| Crystal | Symmetry | Method | Remark | Result |
|---|---|---|---|---|
| NaCa$_{3}$Y$_{3}$Sc$_{3}$IrO$_{15}$ | P2$_{1}$/m | ML-HSE06 | - | high-frequency dielectric constant 4.38 |
| amorphous B$_{30}$Ca$_{20}$Co$_{46}$Mo$_{4}$ | - | ML-r²SCAN | a learned potential made the glass; the modulus is about 15% above a fully relaxed glass's | elastic modulus 97 GPa |